## Pd3Ge2Si in Cmmm
ML-r2SCAN results
reflectance (633 nm): 61.4 %

## orthorhombic Sc6Rh5Ir in Cmmm
ML-r2SCAN results
estimated band gap with spin-orbit coupling: 0.00 eV

## monoclinic ordered Sn0.5Si0.5F3 in C2/c, at a temperature of 300 K
ML-r2SCAN results
isochoric heat capacity: 2.52 MJ/(m³ K)

## monoclinic LiSrMgSiN3 in C2/m
ML-r2SCAN results
cohesive energy: 4.56 eV/atom

## tetragonal RhTaO4 in I4/m
ML-r2SCAN results
highest phonon frequency: 867 cm-1

## tetragonal Ba3PbCl8 in I4/mmm
ML-r2SCAN results
cohesive energy: 4.17 eV/atom

## Mg14PtFeO16 in P4/mmm
ML-r²SCAN+U results
hole mass (in the ab plane): 6.6 m_e

## orthorhombic Gd5Au4 in Fmm2
ML-r2SCAN results
volume: 25.6 Å³/atom